1. Li2PdS12Si5 (No. 12): ML-r²SCAN B0 16.7 GPa
2. Cs4In2SbAsCl12 (P2/c): ML-r²SCAN B0 16.8 GPa